Properties predicted by machine learning for real and hypothetical materials (not first-principles results).

ML-r2SCAN+U and HSE06 run on Sr3NiSb2O9 (P63/mmc, No. 194) finished: strongest infrared line's intensity = 2011 km/mol